Estimated by a model fitted to DFT

tetragonal WB(001)/cubic Au(111)
functional: ML-r2SCAN+rVV10
work of separation per unit area: 2.46 J m⁻²

cubic HoHg(100)/hexagonal SrCuAs(10-10)
functional: ML-r2SCAN+rVV10
remark: this method failed a lab check: work of separation
work of separation per unit area: 1.87 J m⁻²

tetragonal BaNb4O6(100)/cubic Ti3AlN(100)
functional: ML-r2SCAN+rVV10
work of separation per unit area: 4.32 J m⁻²

cubic TaN(100)/orthorhombic Ti3B4(001)
functional: ML-r2SCAN+rVV10
work of separation per unit area: 5.27 J m⁻²